Output of a DFT surrogate for materials that may not exist (not first-principles results)

| Formula | Symmetry | Theory | Result |
|---|---|---|---|
| La$_{2}$Sn$_{2}$O$_{5}$ | #62 | ML-DFT-r2SCAN | hole effective mass 1.20 mₑ |
| Tl$_{2}$AsCl$_{5}$ | #107 | ML-r²SCAN+rVV10 | hole effective mass 1.83 mₑ |
| CsMnVCl$_{6}$ | #1 | ML-r²SCAN+U+rVV10 | hole effective mass 7.8 mₑ |
| Cs2MgI3Br | P21/c | ML-r²SCAN+rVV10 | hole effective mass 2.73 mₑ |
| Ca2VO3 | P-3m1 | ML-r²SCAN+U | hole effective mass 11.1 mₑ |
| Sr$_{3}$SnSe$_{4}$ | #25 | ML-r²SCAN+rVV10 | hole effective mass 0.274 mₑ |
| HfReO$_{4}$ | #109 | ML-DFT-r2SCAN | hole effective mass 1.61 mₑ |
| PbPuCl3 | R3 | ML-r²SCAN+rVV10 | hole effective mass 19.7 mₑ |
| YNiBiS$_{4}$ | #9 | ML-r²SCAN+rVV10 | hole effective mass 1.43 mₑ |
| NaNiSc$_{2}$(PO$_{4}$)$_{3}$·2H$_{2}$O | #15 | ML-r²SCAN+U | hole effective mass 9.5 mₑ |
| C$_{18}$H$_{15}$Cl$_{6}$SO$_{5}$ | #1 | ML-r²SCAN+rVV10 | hole effective mass 12.3 mₑ |
| YBiAl$_{2}$S$_{6}$ | #166 | ML-DFT-r2SCAN | hole effective mass 1.40 mₑ |
| RbAlI3 | P21/c | ML-r²SCAN+rVV10, averaged at 300 K | mean hole effective mass m$_{h}$* 3.4 mₑ |
| ordered Na$_{0.5}$Li$_{0.5}$BiSe$_{2}$ | #1 | ML-r²SCAN+rVV10 | hole effective mass 0.54 mₑ |
| AgPtRhO4 | Im-3 | ML-DFT-r2SCAN | hole effective mass 3.08 mₑ |
| Sr$_{4}$Gd$_{2}$Pb$_{3}$S$_{10}$ | #7 | ML-r²SCAN+rVV10 | hole effective mass 0.64 mₑ |